Crystal & Space group & Method & Result \\
\hline
Ir(111) deposited on LiCl(001) (rock salt structure) & - & ML-r2SCAN+rVV10 & interfacial distance 2.83 angstrom \\
BaSc4In5 & Amm2 & ML-r²SCAN & ε$_2$ at 2 eV excluding the intraband (Drude) term 18.9 \\
BaPtAl$_4$Rh$_2$ & Cmm2 & ML-r²SCAN & σ$_{abs}$/V for a small spherical nanoparticle in water at λ = 400–700 nm 24.3 μm²/μm³ \\
Ba$_2$Lu$_7$TiV$_7$O$_{32}$ & R$\bar{3}$m & ML-r²SCAN & n 2.01 \\